Estimates for ideal, clean interfaces

| compound | theory | remark | work of separation [J/m²] |
|---|---|---|---|
| P-6m2 InSe(0001) on Pnma BaCu2S2(101) | ML-r2SCAN+rVV10 | - | 0.39 |
| P63/mcm Y5Si3(10-10) on P-31c Ti3O(10-11) | ML-r2SCAN+rVV10 | - | 3.06 |
| Zr3AlN(021) (Cmcm)/CdSe(100) (F-43m) | ML-r2SCAN+rVV10 | this method failed a lab check: work of separation | 2.17 |
| PtS(101) (P42/mmc)/ScAlN2(010) (Pmc21) [wurtzite (10-10)] | ML-r2SCAN+rVV10 | - | 1.68 |
| Cu3Au(111) (Pm-3m)/NiSb2(101) (Pnnm) | ML-r2SCAN+rVV10 | - | 1.85 |
| Fm-3m Ac(111) on P6422 TaSi2(10-10) | ML-r2SCAN+rVV10 | - | 2.63 |
| Nb3Au(111) (Pm-3n)/MoO2(100) (P42/mnm) | ML-r2SCAN+rVV10 | - | 3.07 |
| Fd-3m CoCr2O4(100) on Pa-3 RuS2(100) | ML-r2SCAN+rVV10 | - | 1.57 |